Compound, Space group, Case, Method, Result
TiAlGe4, #132, -, ML-r²SCAN, lowest plasma frequency 3.82 eV
MnPdF6, R-3, "neutral Mn vacancy, Mn-rich", ML-r²SCAN, unrelaxed formation energy 8.5 eV
NdPdSn, #186, -, ML-r²SCAN, absorption of a small sphere in water (700 to 1350 nm) 6.81 μm²/μm³
Pd2Ru4Ga3, #139, -, ML-r²SCAN+rVV10, density 11.0 g/cm³
Pb15PoO17, #25, at T = 300 K, ML-r²SCAN+rVV10, frequency below which heat is carried (90%) 162 cm-1
Co5Cr3O12F, P63, -, ML-r²SCAN+U shifted to the HSE06 gap, efficiency of an ideal solar cell 0.5 μm thick by direct absorption 15.5 %
MnPt4Zn, #12, -, ML-r²SCAN, Debye temperature 281 K
Sc3SnCN, #164, -, ML-r²SCAN, resistivity times mean free path along best axis 12.8 ×10⁻¹⁶ Ω m²